Values estimated by a neural network for known or invented materials (not calculations):

Compound & Space group & Method & Estimated band gap [eV] \\
\hline
orthorhombic Sr$_4$Ni$_3$O$_{10}$ & #61 & ML-DFT-HSE06 & 2.25 \\
orthorhombic NbWSe$_4$ & #59 & ML-DFT-HSE06 & 0.00 \\